Estimates for ideal, clean interfaces

Compound & Method & W$_{sep}$ [J m⁻²] \\
\hline
B$_6$P(10$\bar{1}$1) deposited on RbF(100) & ML-r2SCAN+rVV10 & 0.3 \\